{"formula": "NaCl-type GdSb(100) on a hexagonal MoS2(0001) substrate", "xc": "ML-r2SCAN+rVV10", "remark": "this method failed a lab check", "work of separation [J/m²]": 0.43}
{"formula": "RbCdF3", "sg": "Pm-3m", "case": "(100) surface, from the bulk band edges", "xc": "ML-r²SCAN", "ionization potential [eV]": 6.24}
{"formula": "InxAl1−xSb (x = 0.375)/In0.8125Al0.1875As0.875P0.125, strained to In0.0625Al0.9375As (110)", "xc": "ML-HSE06 + spin-orbit coupling", "remark": "this method failed a lab check", "electron barrier from the first layer into the second [eV]": -0.08}
{"formula": "crystalline Hf3NbC4–a-Al2O3 interface", "xc": "ML-r²SCAN", "remark": "a learned potential made the glass", "unrelaxed work of separation [J/m²]": 1.36}
{"formula": "monoclinic Cd2 Cr10 Ge1 Sc1 Si2", "sg": "Cm, No. 8", "xc": "ML-r²SCAN", "predicted band gap [eV]": 0.00}
{"formula": "hexagonal Au1 Li1 Sc1", "sg": "P-62m, No. 189", "case": "Li and Au on each other's sites, charge: 0", "xc": "ML-r²SCAN", "energy to exchange two nearby atoms [eV]": 0.80}
{"formula": "Re(0001)/1L GaTe", "xc": "ML-r2SCAN+rVV10", "unrelaxed work of separation [J/m²]": 1.16}
{"formula": "As4O6", "sg": "I-43m", "case": "(431) surface", "xc": "ML-r2SCAN+rVV10", "surface energy [J/m²]": 0.17}
{"formula": "rhombohedral Hf4 Rb1 S8", "sg": "R-3m, No. 166", "xc": "ML-r2SCAN+rVV10", "plasma frequency [eV]": 2.19}
{"formula": "Mo3Ta–a-ZrO2 interface, with 4.5 interfacial O atoms per nm²", "xc": "ML-r²SCAN", "remark": "a learned potential made the glass; this method failed a lab check", "effective work function [eV]": 4.11}
{"formula": "CaMnSi", "sg": "Pnma", "case": "(001) surface", "xc": "ML-r²SCAN", "work function [eV]": 2.55}
{"formula": "Ca0.5Pb0.5Zr0.25Hf0.75O3/BaZrO3 on BiScO3(001)", "xc": "an ML model of a dielectric-dependent hybrid + spin-orbit coupling", "remark": "this method failed a lab check", "hole barrier from the first layer into the second [eV]": 1.45}
{"formula": "triclinic C12H14N2O10U", "sg": "P-1, No. 2", "case": "C and O on each other's sites, charge: 0", "xc": "ML-r2SCAN+rVV10", "energy to exchange two nearby atoms [eV]": 3.53}
{"formula": "Lu2NiAl", "sg": "Fm-3m", "case": "(111) surface", "xc": "an ML model of the study of adsorption in HSE06 (starting from r2SCAN's structures)", "adsorption energy of CO by HSE06 [eV]": -2.28}
{"formula": "cubic Bi2 Hf6 Ir1", "sg": "Pa-3, No. 205", "xc": "ML-PBEsol + spin-orbit coupling", "resistivity at 300 K [μΩ cm]": 115}
{"formula": "rhombohedral As2 Ca1 Li4", "sg": "R-3m, No. 166", "xc": "ML-r²SCAN", "bulk modulus [GPa]": 42.3}
{"formula": "CaCuAu4Zn2", "sg": "R-3m", "case": "(01-18) surface", "xc": "ML-r²SCAN", "work function [eV]": 4.02}
{"formula": "tetragonal Be1 Mg1 N4 Si2", "sg": "I-4, No. 82", "xc": "ML-r2SCAN+rVV10", "predicted band gap [eV]": 3.92}
{"formula": "In0.4375Al0.5625As0.25P0.75/ZnxCd1−xS (x = 0.375), strained to GaAs (001)", "xc": "ML-HSE06 + spin-orbit coupling", "remark": "this method failed a lab check", "electron barrier from the first layer into the second [eV]": -0.58}
{"formula": "rhombohedral ordered Sr0.75Ca0.25Mg2", "sg": "R3m, No. 160", "xc": "ML-r²SCAN", "shear modulus [GPa]": 17.3}
{"formula": "rhombohedral Al1 In1 O6 Sr3", "sg": "R-3c, No. 167", "case": "(10-14) surface, from the bulk band edges", "xc": "ML-r²SCAN", "ionization potential [eV]": 4.58}
{"formula": "trigonal Cr1 O36 Zn35", "sg": "P3m1, No. 156", "case": "(11-20) surface", "xc": "ML-r²SCAN", "work function [eV]": 4.29}
{"formula": "NaSn3In5Ga", "sg": "P-3m1", "xc": "ML-r2SCAN+rVV10", "formation energy [eV per atom]": -0.01}
{"formula": "Ba0.5Sr0.5HfO3/PbZrO3 on YInO3(001)", "xc": "an ML model of a dielectric-dependent hybrid + spin-orbit coupling", "remark": "this method failed a lab check", "hole barrier from the first layer into the second [eV]": -1.26}
{"formula": "tetragonal P1 Ti1 V4", "sg": "I-4m2, No. 119", "xc": "ML-r²SCAN", "bulk modulus [GPa]": 185}
{"formula": "tetragonal Tb2O2Te (terbium oxytelluride)", "sg": "I4/mmm, No. 139", "xc": "ML-r²SCAN", "remark": "4f levels left out", "predicted band gap [eV]": 1.50}
{"formula": "monoclinic Dy4 Ge1 N4 Sn2 Ti4", "sg": "C2/m, No. 12", "xc": "ML-r²SCAN", "remark": "4f levels left out", "predicted band gap [eV]": 0.00}
{"formula": "cubic Mg3N2 (magnesium nitride)", "sg": "Ia-3, No. 206", "case": "chlorine interstitial (Cl_i), under the most favorable growth conditions for the defect", "xc": "ML-r2SCAN with HSE06 band edges", "remark": "further charges may be stable", "formation energy with Fermi level in mid gap [eV]": 4.65}
{"formula": "triclinic H11 O6 S1 Si5", "sg": "P1, No. 1", "xc": "ML-r2SCAN+rVV10", "hole mass [m_e]": 5.8}
{"formula": "ScRhAl", "sg": "Pnma", "xc": "ML-r²SCAN", "bulk modulus [GPa]": 130}
{"formula": "amorphous silicon aluminum boron oxide (Al/(Si+Al+B) = 0.29, B/(Si+Al+B) = 0.2)", "xc": "ML-r²SCAN", "remark": "a learned potential made the glass", "static dielectric constant": 4.52}
{"formula": "a-Ga-Se-Si-S (24 at.% Se, 17 at.% Si and 8 at.% S, balance Ga)", "xc": "ML-r2SCAN+D3", "remark": "a learned potential made the glass", "formation energy [eV/atom]": -0.39}